Estimates, from a fitted model

Columns: ML-estimated bandgap [eV]; ML-estimated volume per atom [Å³]; ML-estimated total thermal conductivity [W/(cm K)]; ML-estimated bulk modulus [GPa]; ML-estimated melting point [K]
BaAg2SnTe4 is 0.88 33 0.00480 28 1045
Li2ZnSnTe4 is 1.08 30 0.0256 28 944
SrPS2F (space group P4/nmm) is 3.00 22 0.0149 31 938
DyAgO2 is 3.51 16.4 0.056 120 2053
AlAs0.9P0.1 is 2.15 22 0.275 76 1875
BaRe2H8O12 is 3.71 12.0 0.0141 22 591
Te0.9S0.1 is 0.54 32 0.0125 20 647
Y0.768Bi1.152Ru2O6.88 is 0.12 12.0 0.0255 180 1550
Cs2Ta8PdO23 is 3.13 13.9 0.0234 150 1822
CsTaSe2O7 is 4.50 17.0 0.0147 30 1171
K2V0.85Cr0.15CuS4 is 1.63 25 0.0133 26 1062
CaZnV0.01As0.99HO5 is 4.50 11.2 0.0223 90 1259
Rb3Li3Sb4P6S21 is 2.49 25 0.0082 19 778
F2O7 is 4.14 14.1 0.0215 5.1 143
TlSbO2 (space group P2_1/c) is 2.38 19.4 0.0195 27 905
HfHg3Te2Cl6 (space group P2_1/c) is 2.75 29 0.00388 21 714
Cd0.05TeZn0.95 (space group F-43m) is 2.23 28 0.065 50 1444
CaCeCuO3 is 2.60 15.1 0.0238 100 1893
DyAgSe2 is 1.76 25 0.0087 56 1420
Ni2Co0.04Os1.96O7 is 0.41 10.2 0.081 210 1528
NdYV2O8 is 3.56 13.9 0.067 120 1998
Ba0.54Ge0.46Se is 1.84 30 0.0089 34 1245
Mg0.85Ni0.15FeAs is 0.37 15.7 0.0241 90 1321
AgC4O3NF5.6H2.4S2 is 2.91 13.2 0.0102 12 396